Surrogate-model predictions

estimated r²SCAN+rVV10 run on fcc Pd(110)/cubic ZnS(100) (remark: this method failed a lab check: work of separation) finished: work of separation = 2.45 J/m²
estimated r²SCAN+rVV10 run on cubic Cu3Au(100)/cubic YB12(100) finished: work of separation = 3.45 J/m²
estimated r²SCAN+rVV10 run on cubic SrHg(110)/β-W(110) finished: work of separation = 2.24 J/m²
estimated r²SCAN+rVV10 run on Fm-3m CaS(100) on Pnma AlO2H(100) finished: work of separation = 0.5 J/m²